amorphous Al52Si36Ti12 oxynitride with 41% N by ML-r2SCAN+rVV10 (remark: a learned potential made the glass) -> Young's modulus of elasticity 169 GPa
51TeO₂-49WO₃ glass (mol%) by ML-r2SCAN+rVV10 (remark: a learned potential made the glass) -> Young's modulus of elasticity 44.7 GPa
70.5GeO₂-24.2SiO₂-5.3Al₂O₃ glass (mol%) by ML-r2SCAN+rVV10 (remark: a learned potential made the glass) -> Young's modulus of elasticity 51.1 GPa
82TeO₂-11TiO₂-7MgO glass (mol%) by ML-r2SCAN+rVV10 (remark: a learned potential made the glass) -> Young's modulus of elasticity 49.4 GPa
amorphous In55Ge24Si21 oxide by ML-r2SCAN+rVV10 (remark: a learned potential made the glass) -> Young's modulus of elasticity 88 GPa
amorphous Si80Cr11Fe9 oxide by ML-r2SCAN+rVV10 (remark: a learned potential made the glass) -> Young's modulus of elasticity 64 GPa
glassy La₆₈Al₂₇C₅ (2.488 g/cm3) by ML-r2SCAN+rVV10 (remark: a learned potential made the glass) -> Young's modulus of elasticity 50.5 GPa
Ta₅₀Si₃₇O₁₃ glass (2.482 g/cm3) by ML-r2SCAN+rVV10 (remark: a learned potential made the glass) -> Young's modulus of elasticity 196 GPa
glassy W₅₄B₂₅Ta₁₆Si₅ by ML-r²SCAN (remark: a learned potential made the glass; the modulus is about 15% above a fully relaxed glass's) -> Young's modulus of elasticity 265 GPa
amorphous Sb23Sn12Se65 by ML-r2SCAN+rVV10 (remark: a learned potential made the glass) -> Young's modulus of elasticity 20.5 GPa
C₇₃B₂₇ glass (3.122 g/cm3) by ML-r2SCAN+rVV10 (remark: a learned potential made the glass) -> Young's modulus of elasticity 655 GPa
Si₈₅C₁₅ glass (2.224 g/cm3) by ML-r2SCAN+rVV10 (remark: a learned potential made the glass) -> Young's modulus of elasticity 119 GPa